Estimates from a network trained on simulations.

[ML-r2SCAN+rVV10] stack of two Be(OCs)2 monolayers (remark: this method failed a lab check): work of separation = 0.342 J/m²
[ML-r2SCAN+rVV10] stack of two YCl3 monolayers (remark: this method failed a lab check): work of separation = 0.149 J/m²